CaTaF7 (space group No. 205) / ML-r²SCAN / birefringence 0.001
ZnFe(CN)4 (space group No. 5) / ML-HSE06 / birefringence 0.149
La6IrSe5 (space group C2/c) / ML-r²SCAN+rVV10 / elastic constant (C33) 104 GPa
cubic K2MnF6 / ML-r²SCAN+U / distance to the next valence band of its spin 0.001 eV